amorphous indium tellurium oxide (Te/(In+Te) = 0.35) | ML-r2SCAN+rVV10 (remark: a learned potential made the glass) | E_form: -1.6 eV atom⁻¹
a-SiO2/a-HfO2 (oxide layer: 75% Nb + 25% Ti) | ML-r²SCAN (remark: a learned potential made the glass; this method failed a lab check; the HfO2 is largely crystalline) | V_t shift: -0.20 V
amorphous Te-Ge-Se (36 at.% Ge and 14 at.% Se, balance Te) | ML-r2SCAN+rVV10 (remark: a learned potential made the glass) | E: 22 GPa
YbGe3 (R-3c) | ML-r²SCAN | predicted bandgap: 0.0 eV